{"formula": "Ca-Mg-Cu compound Ca₁₂MgCu₆", "sg": "Im3̄", "xc": "ML-DFT-r2SCAN", "elastic modulus c44 [GPa]": 12.4}
{"formula": "CdV2O6", "sg": "C2/m", "xc": "ML-r²SCAN+U", "mean acoustic wave velocity [km s⁻¹]": 3.18}
{"formula": "AuRuTeO₆", "sg": "C2/c", "xc": "ML-r²SCAN shifted to the HSE06 gap", "optical anisotropy Δn (589 nm)": 1.00}
{"formula": "nickel oxide (NiO₂)", "sg": "P3̄m1", "case": "point defect Cl_O", "xc": "ML-DFT-HSE06", "remark": "further charges may be stable", "E_CBM - E(+/0) [eV]": 0.97}
{"formula": "P2₁/m MoTe₂(001)/C2/c SrAl₄O₇(001) stack", "xc": "ML-r²SCAN+rVV10", "shortest nearest-neighbor distance across the interface [Å]": 2.73}
{"formula": "HfOsCa", "sg": "P-62m", "xc": "ML-DFT-r2SCAN", "elastic modulus c11 [GPa]": 161}
{"formula": "tin vanadium oxide (Sn₅VO₃)", "sg": "P2₁", "xc": "ML-DFT-r2SCAN", "spin polarization of the current [%]": -15}
{"formula": "K₁₂TiH₇Pt₃F₂₁", "sg": "Cm", "xc": "ML-PBEsol+U", "ionic dielectric constant ε_ion": 3.82}